compound, space group, system, functional, remark, donor level (1+/0) above Ev [eV]
orthorhombic AgHg2BS4, "Pmn21, no. 31", S on the B site, ML-HSE06, further charges may be stable, 0.95
baghdadite (Ca3ZrSi2O9), -, substitutional Br impurity at the O site, ML-DD-RSH-CAM, further charges may be stable, 6.60
cubic InAs, "F-43m, no. 216", substitutional S impurity at the As site, ML-r2SCAN+rVV10 with HSE06 band edges, further charges may be stable, 0.41
monoclinic ScNbO4, "C2/m, no. 12", substitutional F impurity at the O site, ML-r2SCAN with HSE06 band edges, further charges may be stable, 4.17
K3SbS4, Cmc21, S vacancy, ML-DD-RSH-CAM, further charges may be stable, 1.48
double perovskite Sr2ZnMoO6, "I4/m, no. 87", substitutional Nb impurity at the Zn site, ML-r2SCAN with HSE06 band edges, further charges may be stable, 3.31
orthorhombic HgBeSe2, "Pna21, no. 33", substitutional La impurity at the Hg site, ML-HSE06, further charges may be stable, 1.90
triclinic CaGe2O5, "P-1, no. 2", substitutional Al impurity at the Ca site, ML-DD-RSH-CAM, further charges may be stable, 5.52